Approximate values: calculated results with some random noise added.

The table lists the approximate r²SCAN+rVV10 with HSE06 band edges hole barrier from the lower sheet into the upper for a BiClTe/In2Se3-oct van der Waals heterostructure (remark: this method failed a lab check: barrier for holes) as -0.89 eV.
If approximate r²SCAN+rVV10 with HSE06 band edges is used for CaF2 (111) (Fm-3m) grown on PaCl5 (11-1) (C2/c), the resulting valence offset (film less substrate) is about -2.1 eV.
For the complex formed by carbon at the oxygen position and a vacant oxygen site (C(O)–Va(O)) in monoclinic ZrO2 (P21/c), approximate r²SCAN gives the metastable transition level above valence band (+1/0) as 2.06 eV.
For O in place of As at the interface of In0.5Al0.5As on In0.5Ga0.5As(001) (1.44×10¹⁴ per cm²), the approximate r²SCAN energy relative to the main interface site (in place of As, in the seventh atomic layer of In0.5Ga0.5As) is about 0.97 eV.
The value we adopt for the approximate r²SCAN (Ansatz, relaxing) segregation energy per defect of a Σ17(410) Cu grain boundary co-doped with C (interstitial site 2 + open substitutional site) and S (tight substitutional site) is about -1.3 eV.
Within the approximate r²SCAN approximation, the vacancy formation energy for vacancy-assisted diffusion of substitutional titanium on platinum sites in Pt (Fm-3m, fcc) (remark: The lowest form has the vacancy as far from the guest as the definition allows, so they may repel, and be kept together only by the definition) takes the value 0.5 eV.
